Estimates for ideal, clean interfaces

Within estimated r²SCAN+rVV10, an Yb(100) [Fm3̄m]/Cu₃Au(111) [Pm3̄m] stack is found to have an ideal work of separation of 2.5 J/m2.

a LaNi₂(100) [Fd3̄m]/HfW₂(100) [Fd3̄m] stack was studied in estimated r²SCAN+rVV10, where its ideal work of separation equals 4.53 J/m2.

Within estimated r²SCAN+rVV10, a TiAl₃(112) [I4/mmm]/MgSb₂O₆(001) [P4₂/mnm] stack (remark: this method failed a lab check: work of separation) is found to have an ideal work of separation of 4.28 J/m2.

P42/mnm IrO2(100) on R-3m B6As(10-11) was studied in estimated r²SCAN+rVV10 (remark: this method failed a lab check: work of separation), where its ideal work of separation equals 4.29 J/m2.

a ZrRu(110) [Pm3̄m]/Pt(100) [Fm3̄m] stack was studied in estimated r²SCAN+rVV10, where its ideal work of separation equals 5.61 J/m2.

a NbIr₃(111) [Pm3̄m]/ZrB₂(0001) [P6/mmm] stack was studied in estimated r²SCAN+rVV10, where its ideal work of separation equals 6.06 J/m2.

Within estimated r²SCAN+rVV10, a CoSn₂(101) [I4/mcm]/BaMg₂Sb₂(0001) [P3̄m1] stack (remark: this method failed a lab check: work of separation) is found to have an ideal work of separation of 0.81 J/m2.

a PtSe₂(0001) [P3̄m1]/MoO₃(100) [Pnma] stack was studied in estimated r²SCAN+rVV10 (remark: this method failed a lab check: work of separation), where its ideal work of separation equals 0.23 J/m2.

R-3m PdCoO2(01-12) on Cmc21 Ag2GeS3(110) was studied in estimated r²SCAN+rVV10 (remark: this method failed a lab check: work of separation), where its ideal work of separation equals 1.12 J/m2.

Within estimated r²SCAN+rVV10, P63/mmc Cr2AlC(10-10) on I41/a SrWO4(101) (remark: this method failed a lab check: work of separation) is found to have an ideal work of separation of 0.84 J/m2.

a HfW₂(111) [Fd3̄m]/LuS(100) [Fm3̄m] stack was studied in estimated r²SCAN+rVV10, where its ideal work of separation equals 2.53 J/m2.

Within estimated r²SCAN+rVV10, a V₃Sb(100) [Pm3̄n]/Pb₂ZrTiO₆(100) [I4mm] [perovskite (110)] stack (remark: this method failed a lab check: work of separation) is found to have an ideal work of separation of 2.47 J/m2.

Within estimated r²SCAN+rVV10, a VNi₃(001) [I4/mmm]/Cs(110) [Im3̄m] stack is found to have an ideal work of separation of 1.07 J/m2.

a Ni₃P(100) [I4̄]/V₃B₄(001) [Immm] stack was studied in estimated r²SCAN+rVV10, where its ideal work of separation equals 5.07 J/m2.

Within estimated r²SCAN+rVV10, a LiTl(100) [Pm3̄m]/Nb₃Al₂C(100) [P4₁32] stack is found to have an ideal work of separation of 2.1 J/m2.

I41/amd ThSiO4(100) on P63/mmc GaS(0001) was studied in estimated r²SCAN+rVV10, where its ideal work of separation equals 0.37 J/m2.

Within estimated r²SCAN+rVV10, Fm-3m TiC(100) on Fm-3m Co(111) is found to have an ideal work of separation of 3.33 J/m2.

a TmIn₃(100) [Pm3̄m]/NaF(100) [Fm3̄m] stack was studied in estimated r²SCAN+rVV10 (remark: this method failed a lab check: work of separation), where its ideal work of separation equals 0.69 J/m2.

I4/mmm NbGa3(001) on R-3m BaGeF6(01-12) was studied in estimated r²SCAN+rVV10 (remark: this method failed a lab check: work of separation), where its ideal work of separation equals 0.43 J/m2.

a CuAlSe₂(101) [I4̄2d]/TiS₃(001) [P2₁/m] stack was studied in estimated r²SCAN+rVV10, where its ideal work of separation equals 0.28 J/m2.

a Sr₃Ti₂O₇(001) [I4/mmm]/TlCl(100) [Pm3̄m] stack was studied in estimated r²SCAN+rVV10, where its ideal work of separation equals 0.36 J/m2.

a Ni₃C(101̄4) [R3̄c]/Cs(100) [Im3̄m] stack was studied in estimated r²SCAN+rVV10, where its ideal work of separation equals 1.13 J/m2.

Within estimated r²SCAN+rVV10, R-3m CaCN2(01-12) on Pnma NaMgF3(010) is found to have an ideal work of separation of 0.87 J/m2.

a CoGe(001) [C2/m]/Zr₅Te₆(101̄1) [P3̄m1] stack was studied in estimated r²SCAN+rVV10, where its ideal work of separation equals 1.99 J/m2.